At the ML-r2SCAN level, CuPtP in P-62m, #189 shows a reflectance (650 nm) of 50.8 %.